Estimated by a model fitted to DFT

Pnma Ru2Si(001)/I-42d CuGaS2(101) interface
functional: estimated r2SCAN+rVV10
remark: this method failed a lab check: work of separation
work of separation: 1.85 J m-2

P63/mmc Zr3Al3C5(0001) on P63/mmc MoSe2(0001)
functional: estimated r2SCAN+rVV10
remark: this method failed a lab check: work of separation
work of separation: 1.5 J m-2

P6_3/mmc Hf(10-11)/Pm-3m LuMg(110) interface
functional: estimated r2SCAN+rVV10
work of separation: 2.92 J m-2

P-6m2 LiPd(10-11)/Pm-3m ThTe(110) interface
functional: estimated r2SCAN+rVV10
work of separation: 1.89 J m-2

Pna2_1 BeSiN2(010)/I4_1/a ZrGeO4(001) interface
functional: estimated r2SCAN+rVV10
work of separation: 2.95 J m-2

R-3m Sr3V2O8(0001)/P-3m1 MgO2H2(0001) interface
functional: estimated r2SCAN+rVV10
work of separation: 1.03 J m-2

Be(0001)/NaF(001) stack
functional: estimated r2SCAN+rVV10
remark: this method failed a lab check: a work of adhesion's change between two substrates
work of separation: 0.31 J m-2

Sc(0001) on W2B(101) (CuAl2 structure)
functional: estimated r2SCAN+rVV10
remark: this method has passed no lab check, and failed one on pairs that react
work of separation: 4.54 J m-2

Pm-3m YAg(110)/I-42d SiO2(110) interface
functional: estimated r2SCAN+rVV10
remark: this method failed a lab check: work of separation
work of separation: 2.45 J m-2

Pm-3m NbIr3(111)/P6_3/mmc Ru(10-11) interface
functional: estimated r2SCAN+rVV10
work of separation: 5.9 J m-2

I4/m Ti5Se4(100)/Pnma Ca3AsN(100) interface
functional: estimated r2SCAN+rVV10
remark: this method failed a lab check: work of separation
work of separation: 0.5 J m-2

P-6m2 MoP(0001)/R3m KBrO3(11-20) interface
functional: estimated r2SCAN+rVV10
remark: this method failed a lab check: work of separation
work of separation: 5.23 J m-2

P63/mmc Ti2GaN(0001) on R-3c Ti2O3(01-12)
functional: estimated r2SCAN+rVV10
work of separation: 2.66 J m-2

P6_3/mmc PtSb(10-10)/P6_3/mmc Hf(0001) interface
functional: estimated r2SCAN+rVV10
work of separation: 3.29 J m-2

Fm-3m Ag(100)/P6/mmm YB2(11-20) interface
functional: estimated r2SCAN+rVV10
work of separation: 2 J m-2

Pnma ZrPtGe(100)/P6_3/mmc RhTe(10-10) interface
functional: estimated r2SCAN+rVV10
work of separation: 3.03 J m-2